Estimated by a model fitted to DFT

diamond cubic Si, aluminum–gold defect pair (AlSi–AuSi)
functional: estimated HSE
binding energy E$_{b}$ for Al$_{\mathrm{Si}}^{-}$ + Au$_{\mathrm{Si}}^{0}$ -> (Al$_{\mathrm{Si}}$–Au$_{\mathrm{Si}}$)$^{-}$ (positive means attraction): 0.71 eV

monoclinic HfO$_{2}$ (space group P2$_{1}$/c, #14), arsenic–nitrogen defect pair (AsO–NO)
functional: estimated HSE
binding energy E$_{b}$ for As$_{\mathrm{O}}^{5+}$ + N$_{\mathrm{O}}^{3+}$ -> (As$_{\mathrm{O}}$–N$_{\mathrm{O}}$)$^{8+}$ (positive means attraction): 0.05 eV

monoclinic ZrO$_{2}$ (space group P2$_{1}$/c, #14), magnesium–vacancy defect pair (MgZr–VZr)
functional: surrogate HSE
binding energy E$_{b}$ for Mg$_{\mathrm{Zr}}^{2-}$ + V$_{\mathrm{Zr}}^{4-}$ -> (Mg$_{\mathrm{Zr}}$–V$_{\mathrm{Zr}}$)$^{6-}$ (positive means attraction): -1.08 eV

α-Al2O3 (space group R-3c), In on Al's site next to interstitial H
functional: surrogate HSE
remark: shallow levels aren't counted
E(-/+) - E$_{VBM}$: 5.28 eV

4H-SiC (space group P63mc), Cl on Si's site next to S on Si's site
functional: ML-predicted HSE
binding energy E$_{b}$ for Cl$_{\mathrm{Si}}^{0}$ + S$_{\mathrm{Si}}^{+}$ -> (Cl$_{\mathrm{Si}}$–S$_{\mathrm{Si}}$)$^{+}$ (positive means attraction): 1.58 eV

diamond (C), sulfur–fluorine defect pair (S$_{\mathrm{C}}$–F$_{\mathrm{i}}$)
functional: ML-predicted HSE
binding energy E$_{b}$ for neutral defects (positive means attraction): 5.6 eV

wurtzite GaN (space group P63mc), Br on N's site next to interstitial H
functional: ML-estimated HSE
remark: shallow levels aren't counted
E$_{CBM}$ - E(+/3+): 1.62 eV

wurtzite AlN, barium–germanium defect pair (BaAl–GeAl)
functional: surrogate HSE
binding energy E$_{b}$ for Ba$_{\mathrm{Al}}^{-}$ + Ge$_{\mathrm{Al}}^{+}$ -> (Ba$_{\mathrm{Al}}$–Ge$_{\mathrm{Al}}$)$^{0}$ (positive means attraction): 0.67 eV